Estimates, from a fitted model

Columns: ML-estimated static dielectric constant; ML-estimated formation enthalpy [eV/atom]; ML-estimated melting point [K]; ML-estimated high-frequency dielectric constant; ML-estimated compression modulus [gigapascals]
NbFeO8Te2 [No. 29] = 32.6 -1.8 1185 5.3 66
BrTiAlO6 = 12.0 -1.9 1020 3.7 52
Na0.96Ag1.04MoO4 = 8.1 -1.7 971 3.7 61
TlYbO2 [No. 141] = 22.7 -2.5 1729 5.3 89
TlTiLaO4 = 70 -3.0 1500 5.3 78
Ho2ErNbCa2O9 = 20.9 -3.6 2173 4.1 141
Ta3NdSr3O12 = 28.1 -3.4 1999 4.1 126
Mg0.36Cu0.64Ti2O5 = 22.1 -2.9 1777 4.9 166
Nb2Gd4O11 = 21.8 -3.5 2298 4.6 138
Gd6Mn3Te2Pd3O22 = 16.5 -2.5 1684 5.0 155
Al0.92In0.08N = 9.6 -1.5 2417 4.3 197
CsKF2 = 7.3 -2.9 1007 2.1 28.5
Bi2Li3Br9 [No. 164] = 16.4 -1.2 677 4.5 18.0
RhLaSr3O6 = 14.6 -2.8 2080 4.5 117
GaSmO3 = 19.6 -3.1 2025 4.2 185
Tm6SiPt4O19 = 14.6 -2.6 1944 5.1 188